Output of a DFT surrogate for materials that may not exist:

ZnSr2P2 [Cmc2_1] / ML-r²SCAN / mean linear thermal expansion at 300 K: 14 ppm/K